Estimates, from a fitted model

# ML-estimated thermal conductivity κ [W/(m K)]; ML-estimated shear modulus [GPa]; ML-estimated bulk modulus [GPa]; ML-estimated enthalpy of formation [eV/atom]
BiCrTe₃ = 1.1 19.4 34.3 -0.28
La₃B₅S₁₂ = 1.9 26.5 55 -1.29
Na3VSe4 (I-43m) = 0.8 7.4 23.4 -1.00
Li2ZrMoO6 = 3.1 61 109 -2.67
ZnNaBr₃ = 0.66 6.8 14.9 -1.42
KYMo₂O₈ = 3.1 25.7 61 -2.54
GdAgO₂ = 4.7 31.1 108 -2.42
Al₀.₈B₀.₂N = 13 136 218 -1.50